| crystal | space group | case | functional | remark | result |
|---|---|---|---|---|---|
| 1L WS2 contacted by NbS2 | - | - | ML-r2SCAN+rVV10 | - | rigid work of separation 0.32 J m-2 |
| orthorhombic GeSe (100) grown on trigonal SrGeTeO6 (11-20), lattice match 2 | - | - | ML-r2SCAN+rVV10 with HSE06 band edges | - | VBO (GeSe − SrGeTeO6) 3.49 eV |
| β-AlIn0.5Ga0.5O3/β-In0.25Ga1.75O3 on β-Al0.5In0.5GaO3(001) | - | - | an ML model of a dielectric-dependent hybrid+SOC | this method failed a lab check | VBO (β-AlIn0.5Ga0.5O3 − β-In0.25Ga1.75O3) -0.06 eV |
| Zn3Cu2Pd2F17 | P2/c | - | ML-r2SCAN+U | - | estimated band gap 0.80 eV |
| La3IrO | Pm-3m | (110) surface | ML-r2SCAN+rVV10 | - | E_surf 0.99 J m-2 |
| Sr3FeP3 | Cmce | - | ML-r2SCAN+rVV10 | without LO-TO splitting | maximum zone-center phonon frequency (no LO-TO splitting) 358 1/cm |
| AlFe2Ge2C2N3 | P63mc | - | ML-r2SCAN | - | E_f -0.18 eV/atom |
| a-HfSiO4 with a crystalline Zr3AlN4 metal gate, interfacial oxygen 7 nm⁻² | - | - | ML-r2SCAN | a learned potential made the glass | unrelaxed work of adhesion 3.39 J m-2 |
| U4Nb2N9 | Pca21 | (1 0 0) facet | ML-BEEF-vdW, on RPBE's structures | - | CO adsorption energy (BEEF-vdW) -1.00 eV |
| Na2ZnGeS4 | P1 | Na and Zn on each other's sites, charge: 0 | ML-r2SCAN | - | formation energy of a close antisite pair 1.13 eV |
| Zr2Mn5B2MoRu | Fmmm | (1 1 1) facet | ML-r2SCAN | - | E_surf 2.35 J m-2 |
| K4Ga3AlO8 | Pca21 | (2 1 0) facet, from the bulk band edges | ML-r2SCAN | - | E_vac − E_VBM 5.27 eV |
| H16C6SeSN6 | Pc | O-for-S substitution, in the growth that favours it most | ML-r2SCAN+rVV10 with HSE06 band edges | further charges may be stable | defect formation energy with EF halfway between the VBM and CBM 0.28 eV |
| interface of InxAl1−xAs (x = 0.8125) with CdSe (substrate: CdSe(110)) | - | - | ML-HSE06+SOC | this method failed a lab check | VBO (In0.8125Al0.1875As − CdSe) 0.78 eV |
| 1L ZrNCl contacted by Re (0001) | - | - | ML-r2SCAN+rVV10 with HSE06 band edges | this method failed a lab check | Ec − EF at the interface 0.08 eV |
| MgIn15Bi4 | P4/mmm | - | ML-r2SCAN+rVV10 | - | unscreened plasma frequency 5.92 eV |